# A fitted model's guesses for possibly hypothetical materials (not first-principles results)

formula  space group  system  method  remark  result
(101)-oriented NaZr2Te3Se surface  P2_1/m, monoclinic  -  ML-r2SCAN+rVV10  -  vacuum work function 4.19 eV
Y4ZrN5  R-3, rhombohedral  -  ML-DFT (r2SCAN)  -  estimated band gap 0.00 eV
Mg2HfAs3  Cmcm, orthorhombic  -  ML-hybrid DFT (HSE06)  -  estimated band gap 0.00 eV
GaP0.75As0.25/GaP0.3125As0.6875, coherently strained to (001)-oriented GaAs  -  -  ML-HSE06 + spin-orbit coupling  this method failed a lab check  valence-band offset (first layer minus the second layer) -0.11 eV
KCoS2  P-1  -  ML-r2SCAN+U  -  shear elastic modulus 15.2 GPa
Fe2PbSiAs4  I-4  -  ML-hybrid DFT (HSE06)  -  estimated band gap 0.00 eV
Ca2AlTaO6  P2_1, monoclinic  aluminum-on-calcium antisite defect  ML-hybrid DFT (HSE06)  further charges may be stable  acceptor ionization energy (0/−1) 5.26 eV
(101)-oriented YIn2N3 surface  Pnnm, orthorhombic  -  ML-r2SCAN+rVV10  -  E_vac − E_VBM 4.48 eV
Y5Co2Sb  Fmmm, orthorhombic  -  ML-DFT (r2SCAN)  -  electron-phonon resistivity at 300 K 144 micro-ohm cm
a-As24Te48Se28 (at.%)  -  -  ML-r2SCAN+D3  a learned potential made the glass  estimated E_gap (excl. tail states) 1.11 eV
amorphous N55Sr23Si18Ti4 oxide  -  -  ML-r2SCAN with HSE06's shift  a learned potential made the glass; this method failed a lab check  estimated band gap energy by the Tauc method 4.43 eV
CaSiO3  P-1  (001) surface  an ML model of the study of adsorption in HSE06 (starting from r2SCAN's structures)  -  energy of adsorption of OH from the Heyd–Scuseria–Ernzerhof (HSE06) functional 2.28 eV
In0.4375Al0.5625As0.75Sb0.25/InP0.625As0.375, coherently strained to (110)-oriented In0.375Al0.625As  -  -  ML-HSE06 + spin-orbit coupling  this method failed a lab check  valence-band offset (first layer minus the second layer) 0.26 eV
MgCu4O5  I4/m  -  ML-hybrid DFT (HSE06)  -  estimated band gap 2.82 eV
Pnma Tl2BeF4(001) on P63/mmc WSe2(0001)  -  -  ML-r2SCAN+rVV10 with HSE06 band edges  -  valence-band offset (film minus the substrate) -1.86 eV
Bi (0001)–LiTaO3 (11−20) (lithium niobate structure) interface  -  -  ML-r2SCAN+rVV10 with HSE06 band edges  -  n-type SBH 1.40 eV
ordered In1.75Ga0.25O3  C2/c, monoclinic  fluorine replacing oxygen  ML-hybrid DFT (HSE06)  further charges may be stable  donor level (+1/0) above E_v 2.66 eV
CoGa3/CdZnTe2 (110) Schottky contact  -  -  ML-DFT (r2SCAN)  -  energy per unit interface area 0.84 J/m²
Fm-3m CaF2 (111) with a P6_3/mmc ZrNi3 (10-11) overlayer  -  -  ML-r2SCAN+rVV10 with HSE06 band edges  this method failed a lab check  n-type SBH 2.78 eV
Sb4P3  Pnma  -  ML-r2SCAN+D4  -  shear elastic modulus 16.3 GPa
P3121 Se(10-10) on R-3m Ca2PI(0001)  -  -  ML-r2SCAN+rVV10 with HSE06 band edges  -  valence-band offset (film minus the substrate) -0.05 eV
YVO4  Cmcm, orthorhombic  indium replacing yttrium  ML-DD-RSH-CAM  further charges may be stable  donor level (+1/0) above E_v 1.65 eV
Ir/ZnO (0001) Schottky contact  -  -  ML-r2SCAN with HSE06 band edges  this method failed a lab check  n-type SBH 1.10 eV
NdTaO4  P2/c, monoclinic  -  ML-DFT (r2SCAN)  -  clamped-ion dielectric permittivity ε(∞) 4.32